Learned estimates of DFT results for possibly hypothetical materials (not simulated directly).

| formula | space group | method | result |
|---|---|---|---|
| Sr4FeBi | C2/c | ML-DFT-r2SCAN | plasma energy 1.4 eV |
| U₃Sb₆W₂Au | No. 166 | ML-r2SCAN, from the Fermi surface | mean plasma frequency 2.2 eV |